All values below are estimates from a machine-learned model of what the named method would give, not calculations or measurements. Some random noise has been added.

The short answer is that the estimated r2SCAN dopant segregation energy (positive if the dopant prefers the semiconductor interior to every interface site) for Se occupying one Si site placed at the Ta5B6-on-Si(110) interface (remark: an idealized interface) is about -1.83 eV.
The estimated r2SCAN number for the interfacial segregation energy (energy at the preferred interface site, taking the semiconductor interior as zero) of a single F interstitial located at the Si(001)/amorphous Y0.8Al0.2O1.5 boundary (remark: an idealized interface; a learned potential made the glass) is -1.8 eV.
Evaluating the work of separation after relaxation for a film of CuPd(110) on anti-anatase-type Mo2N(001) with Mn impurities at 1.4e15 cm⁻² at the interface (remark: not checked against measurements) with estimated r2SCAN gives 3.7 J/m2.
Q: What is the estimated HSE06 binding energy (cost of moving the two defects far apart, all species neutral) for Be on the Ge sublattice and Hf occupying one Ge site side by side in SiGe (F-43m)? A: 0.7 eV.
Within estimated HSE06, the pairwise binding energy for the nearest-neighbour configuration of a single Fe interstitial and substitutional Pd on the Si site in silicon (remark: all defects neutral) comes to about 2.13 eV.
Estimated pair binding energy (neutral charge states, negative if unbound) for the first-neighbour pair formed by Mg substituting for Al and Zr at an interstitial site in wurtzite AlN (estimated HSE06): about 6.4 eV.
The estimated HSE06 neutral complex binding energy for a single Si atom replacing Ge as a nearest neighbour of the Ti interstitial in germanium is about 0.6 eV.
Next is C occupying one Si site at the interface that Si(001) forms with amorphous La2O3 (remark: an idealized interface; a learned potential made the glass), where estimated r2SCAN puts the segregation energy (dopant energy at the best interface site minus that inside the semiconductor) at -1.07 eV.
Note that the estimated HSE06 binding energy (energy released when two neutral defects form a neutral pair) for Al on the Si sublattice as a nearest neighbour of substitutional Cu on the Zr site in zircon, ZrSiO4 is about 0.0 eV.
Method: estimated HSE06; property: binding energy (cost of moving the two defects far apart, all species neutral); structure: As at a site normally held by Si with the P-on-Si substitution as its nearest neighbour in SiGe, ordered as zinc blende (the real alloy is random); value: 0.6 eV.
If estimated r2SCAN is used for an interface holding a sheet density of 5.6e14 B atoms per cm² between Ag(111) and Fe2P-type Pd2Si(11-21) (remark: not checked against measurements), the resulting interfacial work of separation is 1.4 J/m2.
For a system consisting of the Ba-on-Al substitution and O at an interstitial site in adjacent positions in the wurtzite AlN lattice, the estimated HSE06 neutral complex binding energy is about 1.1 eV.
The value we adopt for the estimated HSE06 total vacancy-dopant binding energy of the vacancy-dopant cluster CAs3V in Si (remark: all defects neutral) is 5.9 eV.
For a system consisting of interstitial Pt at the NiP/Si(110) interface (remark: an idealized interface), the estimated r2SCAN interfacial segregation energy (energy at the preferred interface site, taking the semiconductor interior as zero) is -2.17 eV.
Turning to the Bi(0001)/monoclinic tungsten trioxide-type WO3(001) boundary decorated with S at an areal density of 9.2 nm^-2 (remark: not checked against measurements), the estimated r2SCAN relaxed interfacial work of separation amounts to 0.12 J/m2.
Estimated pair binding energy for fluorite CaF2 with interstitial Li sitting right next to a single C interstitial (remark: all defects neutral) (estimated HSE06): 4.3 eV.
